{"formula": "monolayer α-In2Se3 (tetrahedral In down) on TiC(100)", "xc": "ML-r²SCAN+rVV10 with HSE06 band edges", "remark": "this method failed a lab check", "electron injection barrier [eV]": 0.55}
{"formula": "Td-MoTe2/single-layer Bi2Te3 contact", "xc": "ML-r²SCAN+rVV10 with HSE06 band edges", "remark": "this method failed a lab check", "electron injection barrier [eV]": -0.20}